Estimates for ideal, clean interfaces

At the ML-estimated r2SCAN+rVV10 level, the GeO2 (101) (rutile structure)–Au (001) interface (remark: this method failed a lab check: a work of adhesion's change between two substrates) shows an interfacial cleavage energy of 0.89 J m⁻².
At the ML-estimated r2SCAN+rVV10 level, SiO2 (100) [P41212] covered by Ti3AlN (100) (remark: this method failed a lab check: work of separation) shows a work of separation (WoS) of 2.5 J m⁻².
At the ML-estimated r2SCAN+rVV10 level, Cs2HgO2 (110) covered by Ar (100) shows a work of separation (WoS) of 0.1 J m⁻².
At the ML-estimated r2SCAN+rVV10 level, I4/mmm HfH2(101) on Pnma Cr3C2(100) shows a work of separation (WoS) of 3.43 J m⁻².
According to ML-estimated r2SCAN+rVV10, BiInO3 (110) covered by ThGe (100) (remark: this method failed a lab check: work of separation) has a work of separation (WoS) of 1.33 J m⁻².
According to ML-estimated r2SCAN+rVV10, Sb(0001) on Y-ended YB2(0001) (aluminium diboride structure) (remark: this method has passed no lab check, and failed one on pairs that react) has an interfacial cleavage energy of 1.47 J m⁻².
At the ML-estimated r2SCAN+rVV10 level, GeSe (001) covered by TiRu (110) (remark: this method failed a lab check: work of separation) shows a work of separation (WoS) of 2.52 J m⁻².
According to ML-estimated r2SCAN+rVV10, Fm-3m Co(111) on F-43m GaP(111)A (remark: this method failed a lab check: work of separation) has a work of separation (WoS) of 2.71 J m⁻².